# Neural-network predictions for known or invented materials (not first-principles results)

| Compound | Symmetry | Case | Theory | Remark | Result |
|---|---|---|---|---|---|
| NaTiPdCl$_{4}$F$_{4}$ | #14 | - | ML-HSE06 | - | predicted band gap 1.9 eV |
| amorphous Si76Ca24 oxide | - | - | ML-r²SCAN with HSE06's shift | a learned potential made the glass; this method failed a lab check | predicted Tauc gap 6.7 eV |
| Fr$_{10}$Pd$_{5}$I$_{4}$Br$_{6}$Cl$_{10}$ | #15 | - | ML-r²SCAN+rVV10 | - | electron effective mass 3 m_e |
| sodium copper protactinium chloride (NaCu$_{2}$PaCl$_{8}$) | #2 | Pa_Cu + Cu_Pa antisite pair, charge: 0 | ML-r²SCAN+rVV10 | - | energy to exchange two nearby atoms 2.5 eV |
| Mg2SbMo4As3O20 | P1 | - | ML-r²SCAN+U and HSE06 | - | electronic permittivity 4.2 |
| LiCdBeGaO$_{4}$ | #7 | (010) face, from the bulk band edges | ML-HSE06 | - | ionization potential 7.2 eV |
| BaCo(PO$_{4}$)$_{2}$ | #148 | neutral vacancy on the O sublattice, O-rich | ML-r²SCAN+U | - | formation energy 1.5 eV |
| lanthanum telluride (LaTe) | #62 | (100) face | ML-r2SCAN | - | surface energy 0.7 J/m2 |